This document contains no calculations or measurements, only machine-learned estimates of what each named method would give. Some random noise has been added.

The complex binding energy for neutral defects (positive = bound) that ML-estimated hybrid DFT (HSE06) assigns to C_O–Nb_La in rhombohedral lanthanum aluminate (R3̄c) is 5.9 eV.
Evaluating the pairing energy (energy cost of separating the pair) for neutral pair from neutral constituents for a complex of a Cl substitutional on O and the Cr interstitial in rhombohedral AlLaO₃ with ML-estimated hybrid DFT (HSE06) gives about -0.2 eV.
Evaluating the pairing energy for neutral pair from neutral constituents (energy cost of separating the pair) for the F-As pair (FO–AsO) in theta-alumina with ML-estimated hybrid DFT (HSE06) gives 3.0 eV.
In the case of a chromium-on-titanium substitution paired with tungsten at an interstitial site in anatase TiO2 (I4_1/amd, No. 141), the E_bind (positive if bound) for neutral defects from ML-estimated hybrid DFT (HSE06) is 3.7 eV.
The entry for the fluorine–iron complex (F_i–Fe_i) in hafnium silicate (HfSiO4) (I41/amd) records the ML-estimated hybrid DFT (HSE06) binding energy (positive if they attract) (between neutral defects) as 4.91 eV.
